## Zn3Si2NiO8 (space group P4/mcc)
ML-r2SCAN+U results
hole effective mass mh*: 4.0 m_0

## Ni2MoWO8 (space group Cmm2)
ML-r²SCAN results
remark: without LO-TO splitting
highest-frequency Γ mode without LO–TO splitting: 919 cm^-1

## Fe5ZnSi (space group P4/mmm)
ML-PBEsol + SOC results
resistivity ρ at 300 K: 25.1 μΩ-cm

## In3SbRu4SeS3 (space group I-4m2), interchange of one Sb atom and one Se atom, charge: 0
ML-r²SCAN results
formation energy of a pair of neighbouring anti-site defects: 0.25 eV

## Sn2NbS2 (space group P63/mmc)
ML-r2SCAN+rVV10 results
plasma frequency ωp: 4.71 eV

## glassy As8Hf15Te77
ML-r2SCAN+rVV10 results
remark: a learned potential made the glass
formation energy: -0.17 eV atom⁻¹

## Rh6Ag5Sb(123) surface (space group Immm)
ML-r²SCAN results
vacuum work function: 4.77 eV

## Cu(001)–Zr-ended SrZrO3(101) (orthorhombic perovskite type) interface
ML-r2SCAN+rVV10 results
remark: this method failed a lab check
work of separation W_sep: 1.32 J m-2

## MgSc2S4 (space group Cmcm), missing S atom (VS), at the chemical potential limit most favorable to the defect
ML-r2SCAN+rVV10 with HSE06 band edges results
remark: further charges may be stable
formation energy ΔEf with the Fermi level at the center of the bandgap: 0.16 eV

## Y3Sc3Be2P6 (space group Cmmm)
ML-r²SCAN results
plasma frequency ωp: 3.13 eV

## Ti4BH2N4 (space group P321), N migration by the vacancy mechanism, path: the easiest
ML-r2SCAN on a learned potential's paths results
migration energy barrier: 2.98 eV

## CuS/AlGaN2(0001) metal-semiconductor junction
ML-r2SCAN with HSE06 band edges results
remark: this method failed a lab check
n-type Schottky barrier height: 1.47 eV

## glassy Sb15Se59Si26
ML-r2SCAN+rVV10 results
remark: a learned potential made the glass
gravimetric density: 3.84 g/cm^3

## La10IrPt3Rh2 (space group Cmcm)
ML-r²SCAN results
plasma frequency ωp: 2.18 eV

## C12H13ClN2O4 (space group C2/c)
ML-r2SCAN+rVV10 results
conduction-band effective mass: 7.3 m_0

## glassy Si68Zr32 (density 1.874 g/cm³)
ML-r2SCAN+rVV10 results
remark: a learned potential made the glass
E: 103 GPa

## CuInW2O8 (space group C2/c), Yb-for-W substitution (YbW), at the chemical potential limit most favorable to the defect
ML-r2SCAN with HSE06 band edges results
remark: further charges may be stable
formation energy ΔEf with the Fermi level at the center of the bandgap: 1.52 eV

## Mg2PWO6 (space group P21/c)
ML-r2SCAN+U results
ΔEf: -2.51 eV atom⁻¹

## Bi4Se3(0001)/Ba2ZrS4(001) contact
ML-r2SCAN+rVV10 with HSE06 band edges results
remark: this method failed a lab check
n-type Schottky barrier height: 0.34 eV

## cubic LaAlO3(110)/SrZn2As2(0001) junction
ML-r2SCAN+rVV10 with HSE06 band edges results
VBO (film − the substrate): -3.61 eV

## BeSiSbP (space group Cc), missing P atom (VP), at the chemical potential limit most favorable to the defect
ML-r2SCAN with HSE06 band edges results
remark: further charges may be stable
formation energy ΔEf with the Fermi level at the center of the bandgap: 2.35 eV

## MnCrZn4 (space group F-43m)
ML-r²SCAN results
plasma frequency ωp: 2.89 eV

## Mn4In2O (space group I4/mmm), (001) surface
ML-r2SCAN+rVV10 results
vacuum work function: 4.05 eV

## Mg7CaS8 (space group P4/mmm), v_Mg migration, ion charge: 2, path: the easiest
ML-r2SCAN+U on a learned potential's paths results
migration energy barrier: 1.19 eV